Sr3TaAs3Po (Pnma) by ML-r²SCAN+rVV10 and r²SCAN => total IR intensity 1196 km/mol
MgCu2O2 (I41/amd) by ML-r²SCAN => total IR intensity 1948 km/mol
Rb4YZr2AsSe10 (P-1) by ML-r²SCAN+rVV10 and r²SCAN => total IR intensity 3613 km/mol
InBP2 (Cc) by ML-r²SCAN+rVV10 and r²SCAN => total IR intensity 1407 km/mol
SrLaCuS3 (Cmcm) by ML-r²SCAN+rVV10 and r²SCAN => total IR intensity 2139 km/mol
MnH2CPO6 (C2/m) by ML-r²SCAN and HSE06 => total IR intensity 11624 km/mol
Ca2CuHgO4 (P4/mmm) by ML-r²SCAN and HSE06 => total IR intensity 4407 km/mol
La4Si3O12 (I-43d) by ML-r²SCAN => total IR intensity 16801 km/mol